Estimates for ideal, clean interfaces

formula & functional & remark & work of separation [J m-2] \\
\hline
film of titanium monosilicide (210) (Pnma) on cobalt (100) (Fm$\bar{3}$m) & estimated r2SCAN+rVV10 & - & 4.56 \\
film of thorium mononitride (100) (Fm$\bar{3}$m) on Na$_{2}$HgO$_{2}$ (001) (I4/mmm) & estimated r2SCAN+rVV10 & this method failed a lab check: work of separation & 2.83 \\
film of copper scandium oxide (11$\bar{2}$0) (P6$_{3}$/mmc) on gallium arsenide (100) (F$\bar{4}$3m) & estimated r2SCAN+rVV10 & - & 1.08 \\
film of YNi$_{2}$ (111) (Fd$\bar{3}$m) on LiPb (10$\bar{1}$1) (R$\bar{3}$m) & estimated r2SCAN+rVV10 & - & 2.08 \\
film of lanthanum monosulfide (100) (Fm$\bar{3}$m) on Pt$_{6}$Si$_{5}$ (001) (P2$_{1}$/m) & estimated r2SCAN+rVV10 & - & 2.13 \\
film of tantalum diboride (10$\bar{1}$2) (P6/mmm) on lead(II) oxide (100) (Pbcm) & estimated r2SCAN+rVV10 & this method failed a lab check: work of separation & 1.03 \\
film of zirconium monotelluride (10$\bar{1}$1) (P$\bar{6}$m2) on YPt$_{3}$ (111) (Pm$\bar{3}$m) & estimated r2SCAN+rVV10 & - & 3.28 \\
film of tantalum nitride (10$\bar{1}$0) (P$\bar{6}$m2) on yttrium fluorosulfide (0001) (P6$_{3}$/mmc) & estimated r2SCAN+rVV10 & this method failed a lab check: work of separation & 0.66 \\
film of LaCd (110) (Pm$\bar{3}$m) on tantalum (110) (Im$\bar{3}$m) & estimated r2SCAN+rVV10 & - & 2.66 \\
I41/a CaMoO4(001) on Pna21 MgSiN2(010) & estimated r2SCAN+rVV10 & - & 1.9 \\
film of sodium bromide (100) (Fm$\bar{3}$m) on barium magnesium tungstate (110) (Fm$\bar{3}$m) & estimated r2SCAN+rVV10 & - & 0.49 \\
CuAu (101) coating on ilmenite-structured magnesium titanate (0001) & estimated r2SCAN+rVV10 & this method failed a lab check: a work of adhesion's change between two substrates & 0.81 \\
film of titanium dioxide (100) (P4$_{2}$/mnm) on strontium dialuminate (100) (C2/c) & estimated r2SCAN+rVV10 & - & 0.7 \\
Cmcm ZrSi(001) on I4/mmm In(101) & estimated r2SCAN+rVV10 & - & 1.66 \\
Pm-3m PbTiO3(100) on I-4 ZnIn2Se4(100) & estimated r2SCAN+rVV10 & - & 0.32 \\
film of platinum digermanide (110) (Pnnm) on magnesium iodide (0001) (P$\bar{3}$m1) & estimated r2SCAN+rVV10 & this method failed a lab check: work of separation & 0.2 \\
P63/mmc NiSb(10-11) on R-3m PdCoO2(01-12) & estimated r2SCAN+rVV10 & - & 1.95 \\
film of platinum digermanide (110) (Pnnm) on SrMg$_{2}$Bi$_{2}$ (0001) (P$\bar{3}$m1) & estimated r2SCAN+rVV10 & this method failed a lab check: work of separation & 0.97 \\
I4/mmm Ba2SnO4(001) on Pm-3m RbAu(110) & estimated r2SCAN+rVV10 & - & 0.43 \\
film of hafnium diboride (11$\bar{2}$0) (P6/mmm) on tungsten trioxide (001) (P4/nmm) & estimated r2SCAN+rVV10 & this method failed a lab check: work of separation & 2.36 \\
film of gallium antimonide (100) (F$\bar{4}$3m) on CdZnTe$_{2}$ (100) (P$\bar{4}$m2) [zincblende (110)] & estimated r2SCAN+rVV10 & - & 0.52 \\
film of TiW (110) (Fd$\bar{3}$m) [bcc (110)] on Cu$_{2}$CdGeTe$_{4}$ (103) (I$\bar{4}$2m) & estimated r2SCAN+rVV10 & this method failed a lab check: work of separation & 2.66 \\
film of PdCoO$_{2}$ (01$\bar{1}$2) (R$\bar{3}$m) on dihafnium sulfide (10$\bar{1}$2) (P6$_{3}$/mmc) & estimated r2SCAN+rVV10 & - & 3.87 \\
film of bismuth oxyiodide (001) (P4/nmm) on potassium chloride (100) (Fm$\bar{3}$m) & estimated r2SCAN+rVV10 & - & 0.18 \\
I4/mmm In(001) on P42/mnm TaO2(101) & estimated r2SCAN+rVV10 & - & 1.05 \\
film of Hf$_{3}$Si$_{2}$ (110) (P4/mbm) on lanthanum (111) (Fm$\bar{3}$m) & estimated r2SCAN+rVV10 & - & 3.18 \\
film of NbAu$_{2}$ (11$\bar{2}$0) (P6/mmm) on sodium yttrium sulfide (10$\bar{1}$4) (R$\bar{3}$m) & estimated r2SCAN+rVV10 & this method failed a lab check: work of separation & 1.29 \\
film of nickel monoaluminide (111) (Pm$\bar{3}$m) on tantalum triselenide (10$\bar{1}$) (P2$_{1}$/m) & estimated r2SCAN+rVV10 & - & 1.07 \\
film of YZn (110) (Pm$\bar{3}$m) on copper (100) (Fm$\bar{3}$m) & estimated r2SCAN+rVV10 & - & 2.94 \\
film of rhenium (10$\bar{1}$0) (P6$_{3}$/mmc) on copper cadmium tin sulfide (001) (I$\bar{4}$2m) & estimated r2SCAN+rVV10 & this method failed a lab check: work of separation & 2.45 \\
film of NbRh$_{3}$ (111) (Pm$\bar{3}$m) on palladium (100) (Fm$\bar{3}$m) & estimated r2SCAN+rVV10 & - & 4.31 \\
film of magnesium metavanadate (10$\bar{1}$) (C2/m) on zinc fluoride (110) (P4$_{2}$/mnm) & estimated r2SCAN+rVV10 & - & 0.67 \\